Surrogate-model predictions

Ti(101̄1)/LaCu₂(101̄1) interface by ML-predicted r²SCAN+rVV10 -> work of separation W_sep 2.9 J m⁻²